Machine-learning estimates, not calculations

ML-r2SCAN+rVV10 predicts that a Ti₉Se₂(010)/Ca(111) junction has a work of separation of 1.6 J/m². ML-r2SCAN+rVV10 gives a TiN(100)/FeNi₃(111) junction a work of separation of 2.37 J/m². ML-r2SCAN+rVV10 gives Pm-3m AuZn(111) on P3112 V6C5(0001) a work of separation of 2.61 J/m². ML-r2SCAN+rVV10 gives a Cu₂CdSiSe₄(010)/CaO₂(001) junction a work of separation of 0.32 J/m². ML-r2SCAN+rVV10 gives P-6m2 ZrTe(10-11) on Pnnm Pd2B(101) a work of separation of 2.81 J/m². ML-r2SCAN+rVV10 gives an YZn(110)/TaP(101) junction a work of separation of 3 J/m². ML-r2SCAN+rVV10 gives P63/mmc MnBi(10-10) on Fm-3m TiC(100) a work of separation of 1.18 J/m². ML-r2SCAN+rVV10 gives a Ni(111)/Sr-terminated SrVO₃(001) stack (remark: this method has passed no lab check, and failed one on pairs that react) a work of separation of 1.31 J/m². ML-r2SCAN+rVV10 predicts that a Co₂MnGa(110)/Ti₃B₄(001) junction has a work of separation of 3.8 J/m². ML-r2SCAN+rVV10 gives a Mg(101̄0)/tetragonal BaTiO₃(110) junction (remark: this method failed a lab check: work of separation) a work of separation of 1.2 J/m². ML-r2SCAN+rVV10 predicts that a Ni₃Sn₄(100)/VH₂(111) junction has a work of separation of 2.3 J/m². ML-r2SCAN+rVV10 gives Pm-3m PrHg(111) on Fm-3m Al(111) a work of separation of 1.91 J/m².